Estimates, from a fitted model

# ML-estimated indentation hardness [GPa]; ML-estimated bulk modulus [GPa]; ML-estimated Debye characteristic temperature [K]; ML-estimated enthalpy of formation [eV per atom]; ML-estimated thermal conductivity k [W/(m K)]
As1.5Sb0.5O3 1.79, 21, 245, -1.4, 1.67
Nb1.58Ti0.05Ta0.01Fe0.42Pb0.95O6 5.0, 120, 359, -2.4, 1.48
PrFe2B2 8.7, 120, 442, -0.37, 17.7
Gd9Si2Sm 1.84, 46, 195, -0.40, 1.65
LiMnCoNi 2.95, 110, 382, -0.08, 23.2
Co1.7Cr0.3FeGe 5.9, 200, 406, -0.22, 24.5
Nb2.37Cr0.63 3.26, 180, 303, 0.01, 30.7
EuCeCuS2.7Te0.3 2.43, 59, 257, -1.9, 1.07
Gd2Fe 1.75, 42, 183, -0.05, 4.80
Ga23Rb4 (No. 223) 3.24, 45, 255, -0.15, 15.2
K2LaO5Sb 3.91, 71, 353, -2.5, 1.70
Be3Gd2O18Si6 10.7, 140, 607, -3.3, 4.00
Si0.9P0.1 9.5, 90, 566, -0.09, 19.2
CoCu 1.83, 150, 386, 0.07, 106
DyGdO8P2 7.3, 140, 474, -3.4, 4.96
Cr0.6FeCo1.4Ge 6.2, 190, 396, -0.22, 10.0